LaB6(111)/Mo(110) interface | ML-r2SCAN+rVV10 (remark: this method failed a lab check) | reversible work per unit area to separate the interface into two free surfaces: 3.20 J/m²
P21/c Mg3P2O8(011) on R-3 Y6WO12(10-11), fit 2 | ML-r2SCAN+rVV10 (remark: this method failed a lab check) | work per unit area to separate the interface into two free surfaces: 1.48 J/m²
La2NiRuB2N2 [P-4m2], neutral N vacancy, N-rich | ML-r2SCAN meta-GGA | defect formation energy: 2.77 eV
CaGa2As2 [R-3m], interstitial H | ML-HSE06 hybrid DFT (remark: further charges may be stable) | (0/-1) defect level above the top of the valence band: 0.00 eV
Se2GeSb [P21/c] | ML-r2SCAN meta-GGA | estimated electronic band gap: 0.89 eV
SrTh2GeNb2O12 [#15], (311) facet | ML-r2SCAN meta-GGA | ionisation energy: 6.76 eV
YIrSi [#25] | ML-r2SCAN meta-GGA | electron-phonon resistivity at 300 K: 50 μΩ·cm
Zn3AsI3 [#1] | ML-r2SCAN and r2SCAN+rVV10 | high-frequency dielectric constant ε∞: 5.72
Ca3AlP3 [#62] | ML-r2SCAN meta-GGA | isotopically pure average lattice thermal conductivity at room temperature (r2SCAN, BTE): 3.3 W/mK
CuNbO3 [#62], Cu(Nb) defect, in the growth that favours it most | ML-r2SCAN with HSE06 band edges (remark: further charges may be stable) | ΔHf (EF = E_VBM + Eg/2): 0.53 eV
a-Si-Te-Se-S (35 at.% Te, 20 at.% Se and 8 at.% S, balance Si) | ML-r2SCAN+D3 (remark: a learned potential made the glass) | formation energy per atom: -0.14 eV per atom
Th4Ti3SbAs4S10 [#166] | ML-r2SCAN+rVV10 | formation energy from the elements: -1.54 eV per atom
Mg2ScPaN4 [#10] | ML-r2SCAN+rVV10 | bulk elastic modulus: 168 GPa
Rh3PdHf2 [#26] | ML-r2SCAN meta-GGA | plasma frequency: 2.98 eV
NaLiCaI4 [#62] | ML-HSE06 hybrid DFT | estimated electronic band gap: 4.89 eV
Pnma Co2Si(100) on Pm-3m RbAu(110) | ML-r2SCAN+rVV10 with HSE06 band edges (remark: this method failed a lab check) | n-type barrier height: -0.11 eV
CdGeO3 [R-3], (01-12) surface, from the bulk band edges | ML-r2SCAN meta-GGA | ionisation energy: 6.96 eV
ZrSiSe3 [#162] | ML-r2SCAN+rVV10 | estimated electronic band gap: 0.24 eV
film of hexagonal BaAgSb(10-10) on zinc-blende ZnTe(110) | ML-r2SCAN+rVV10 (remark: this method failed a lab check) | work per unit area to separate the interface into two free surfaces: 0.40 J/m²
LiSbTeO6 [#146], at 300 K | ML-r2SCAN meta-GGA | κL (isotopically pure): 17.9 W/mK
SrTm3Mn2N4 [#38], (010) facet | ML-DFT (PBEsol) | electron work function: 2.71 eV
Cs2MgAu4 [#62], (011) facet | ML-r2SCAN meta-GGA | electron work function: 2.38 eV
CaLi2CuF6 [#14] | ML-r2SCAN meta-GGA | bulk elastic modulus: 65 GPa
NbC(100)–single-layer InSe interface | ML-r2SCAN+rVV10 | rigid work of separation: 0.53 J/m²
RbNaLiV4AgO12 [P1] | ML-r2SCAN+rVV10 | mh*: 13.7 m₀
Rb2CeScTe4 [#10] | ML-r2SCAN+rVV10 | electron effective mass: 3.2 m₀
Y2Zr8MnNiGeO23 [#14] | ML-HSE06 hybrid DFT | high-frequency dielectric constant ε∞: 4.35
film of cubic BaZrO3(100) on fcc Ag(111) | ML-r2SCAN+rVV10 (remark: this method failed a lab check) | work per unit area to separate the interface into two free surfaces: 0.96 J/m²
DyNiAl4 [#63], (130) facet | ML-r2SCAN meta-GGA | electron work function: 4.15 eV
C14H7NaO8 [P-1], (01-2) surface | ML-r2SCAN meta-GGA | ionisation energy: 6.07 eV
Tb2IrI6O20 [P-1] | ML-r2SCAN meta-GGA | mh*: 19.0 m₀
Ba4Nb2O9 [#176] | ML-r2SCAN meta-GGA | electron effective mass: 1.76 m₀